Surrogate-model predictions

Calculations on Fm-3m PtIn2(110) on Fm-3m Ag(111) with ML-predicted r2SCAN+rVV10 yield a work of separation W$_{sep}$ of 1.84 J/m^2.
With ML-predicted r2SCAN+rVV10, we obtain for a Mo$_{2}$N(001) (I4$_{1}$/amd)/CsAu(100) (Pm$\bar{3}$m) stack (remark: this method failed a lab check: work of separation) a work of separation W$_{sep}$ of 1.48 J/m^2.